Approximate values: calculated results with some random noise added.

The approximate r²SCAN+rVV10 with HSE06 band edges result for the conduction offset (film less substrate) of the AlNbO4(110) [C2/m]/Bi2Sn2O7(110) [Fd-3m] interface is 1.51 eV.
For the 2D heterostructure In2Se3-tet/In2Se3-oct (remark: unreliable, as it has next to no gap), the electron barrier from the lower sheet into the upper at the approximate r²SCAN+rVV10 with HSE06 band edges level of theory is 1.40 eV.
Property: migration barrier (along [0 1 0]); system: interstitial Li (Li_i) diffusion in orthorhombic YF3 (charge state +1); approximate r2SCAN value: 0.7 eV.
Note that the approximate HSE06 transition level above valence band (0/-1) for the Al–Sr complex (Al_Zr–Sr_Hf) in ZrHfO4 (Pc, modeled as an ordered alloy) (remark: the host may rearrange around Al_Zr–Sr_Hf(0); the host may rearrange around Al_Zr–Sr_Hf(-1)) is about 1.20 eV.
Method: approximate r2SCAN; property: transition level above valence band (0/-1); structure: the vacancy–vacancy complex (V_La–V_O) in rhombohedral perovskite AlLaO3; value: about 0.59 eV.
Entry for As for Si in the film (site 1, with 1 Ti and 3 Si as neighbours) at a contact of amorphous Ti0.50Si0.50 on Si, sample 4: approximate HSE06 (VASP, unrelaxed, k points: 2) shift of the electron barrier = -0.26 eV.
At the approximate r2SCAN level, the lowest energy found relative to the nearest pair (charge +1, 4.17 Å apart) for Ga on Al's site next to Si on Al's site in θ-Al2O3 (C2/m) is about 0.3 eV.
The short answer is that the approximate HSE06 + SOC segregation energy from the bulk for substitutional As on Si site 1 of plane 5, with 4 Si nearest neighbors, in sample 3 of an amorphous Ti0.50Si0.50 contact to Si is -0.30 eV.
Checked the approximate r²SCAN with hybrid band edges electron barrier for a film of amorphous TiO2 on 3C-SiC (remark: a learned potential made the glass; this method failed its lab check) and got 0.60 eV.
Q: What is the approximate r2SCAN segregation energy (from the interior of Si0.75Ge0.25) for substitutional Zn on Ge or Si sites at the Si/Si0.75Ge0.25(001) heterointerface (sheet concentration of 0.83×10¹⁴ atoms/cm²) (remark: the alloy is an ordered stand-in)? A: 0.09 eV.
We consider Al for Si in plane 4 (site 4, with 4 Si as neighbours) at a contact of amorphous Ti0.50Si0.50 on Si, sample 9, for which the approximate r²SCAN (Ansatz, on VASP's structure) shift of the electron barrier is 0.68 eV.
Based on approximate HSE06, the binding energy (positive if they attract) (between neutral defects) for the Nb–vacancy complex (Nb_W–V_W) in 2H-WSe2 (P6_3/mmc) is estimated at 0.6 eV.
